{"compound": "(100) tetragonal Ni3Nb surface", "space_group": "I4/mmm", "method": "ML-RPBE", "DFT (RPBE) adsorption energy for H* [eV]": -0.61}
{"compound": "Pd in Ir at 600 K", "method": "ML-DFT (r2SCAN)", "ΔG_seg (bulk → GB) [eV]": -0.34}
{"compound": "glassy (HfO2)0.587(Al2O3)0.25(ZrO2)0.163", "method": "ML-r2SCAN+rVV10", "remark": "a learned potential made the glass", "energy of formation ΔEf [eV/atom]": -3.54}
{"compound": "Ba3In2F12", "space_group": "P1", "method": "ML-hybrid DFT (HSE06)", "predicted band gap [eV]": 6.86}